Estimates for ideal, clean interfaces

compound  method  remark  result
F-43m BP(110) on Pnma CaSc2O4(001)  estimated r2SCAN+rVV10  -  separation work 1.59 J/m²
Ba2Nb5O9(001) grown on NbIr(101)  estimated r2SCAN+rVV10  -  separation work 2.26 J/m²
TiSi2(010) (Cmcm) grown on TaC(100)  estimated r2SCAN+rVV10  -  separation work 2.66 J/m²
Cu(100) grown on FeSn(0001)  estimated r2SCAN+rVV10  -  separation work 3.14 J/m²
Pnnm RuP2(010) on R-3c Fe2O3(0001)  estimated r2SCAN+rVV10  -  separation work 1.33 J/m²
Ce(111) on Co-ended CoSi(111) (FeSi structure)  estimated r2SCAN+rVV10  this method has passed no lab check, and failed one on pairs that react  ideal work of separation (W_sep) 3.33 J/m²
Rh(111) grown on CaAg(001)  estimated r2SCAN+rVV10  -  separation work 2.82 J/m²
CdF2(110) grown on ZnPdF6(0001)  estimated r2SCAN+rVV10  -  separation work 0.43 J/m²